Task: estimate the ML-r²SCAN+U result for Au3(P2O7)2 (P21/c).
Answer: hole DOS mass m_dh 7.1 m_0

Q: What does ML-DFT-r2SCAN give for SrY2HgS5 (C2/m)?
A: The hole DOS mass m_dh is 1.54 m_0.

Task: estimate the ML-DFT-r2SCAN result for K2PtO2 (I4/mmm).
Answer: hole DOS mass m_dh 18.4 m_0

Q: What does ML-r²SCAN+U give for MgZn4(P2O7)4 (P1)?
A: The hole DOS mass m_dh is 11.1 m_0.

Task: estimate the ML-DFT-r2SCAN result for K5ErMo4O16 (P2/c).
Answer: hole DOS mass m_dh 12.2 m_0

Task: estimate the ML-DFT-r2SCAN result for SrAu2F8 (I422).
Answer: hole DOS mass m_dh 8.5 m_0

Q: What does ML-r²SCAN+rVV10 give for KBiP2S7 (P21/c)?
A: The hole DOS mass m_dh is 4.9 m_0.

Task: estimate the ML-r²SCAN+rVV10 result for CaCr2Se4 (Fd-3m).
Answer: hole DOS mass m_dh 5.4 m_0

Task: estimate the ML-r²SCAN+rVV10 result for K2UTe3 (C2/m).
Answer: hole DOS mass m_dh 7.8 m_0

Q: What does ML-DFT-r2SCAN give for LiRhO2 (P-3m1)?
A: The hole DOS mass m_dh is 12.2 m_0.

Q: What does ML-r²SCAN+U give for UMo2OF7 (P312)?
A: The hole DOS mass m_dh is 24.9 m_0.

Q: What does ML-r²SCAN+rVV10 give for BeReI2 (R3m)?
A: The hole DOS mass m_dh is 3.16 m_0.

Q: What does ML-DFT-r2SCAN give for KTlCr2O8 (P-3m1)?
A: The hole DOS mass m_dh is 6.8 m_0.

Task: estimate the ML-DFT-r2SCAN result for MgH8SN4 (P63/mmc).
Answer: hole DOS mass m_dh 7.1 m_0

Q: What does ML-r²SCAN+rVV10 give for CaHPO3·H2O (P21/c)?
A: The hole DOS mass m_dh is 10.5 m_0.

Task: estimate the ML-r²SCAN+rVV10 result for Ag14Mn2Te9 (P-1).
Answer: hole DOS mass m_dh 1.11 m_0